Machine-learning estimates

Compound	Symmetry	Functional	B/G ratio
Rb3InS3	No. 12	ML-r2SCAN+rVV10	2.60
yttrium thiophosphate	No. 23	ML-r2SCAN+rVV10	2.14
LiMg3Al3Si10O28	No. 9	ML-r²SCAN	1.81
LaRh2Co	No. 123	ML-r²SCAN	2.88